Surrogate-model predictions for possibly hypothetical materials (not first-principles results).

Compound; Space group; Case; Theory; Remark; Ionization energy [eV]
Ra3Se6Y2(001); C2/m, No. 12; from the bulk band edges; ML-r2SCAN+rVV10; -; 3.12
Ba2CoO7Si2(100); P-421m, No. 113; from the bulk band edges; ML-HSE06; -; 6.05
NaV3O8; P21/m; (10-1) surface, from the bulk band edges; ML-HSE06; -; 8.82
Cs2O3Ti(010); Cmcm, No. 63; from the bulk band edges; ML-r2SCAN+rVV10; -; 3.46
CuO2Sc(10-12); P63/mmc, No. 194; from the bulk band edges; ML-HSE06; -; 5.03
Bi3Ca2F4I3O3(101); P4/nmm, No. 129; from the bulk band edges; ML-r2SCAN; -; 5.67
CuO14S2Te2Y2(01-1); P-1, No. 2; from the bulk band edges; ML-r2SCAN; -; 6.81
O5Sc2Ti(110); Cmcm, No. 63; from the bulk band edges; ML-r2SCAN+U; -; 6.71
In2S3(11-26); R-3, No. 148; from the bulk band edges; ML-r2SCAN; -; 6.52
Al7GaP8; F-43m; (100) surface, from the bulk band edges; ML-HSE06; -; 5.86
Nd2TeO2; Cmmm; (021) surface, from the bulk band edges; ML-r2SCAN+rVV10; 4f levels left out; 3.94
Ca3Hg2Te5(112); I-4m2, No. 119; from the bulk band edges; ML-r2SCAN+rVV10; -; 5.19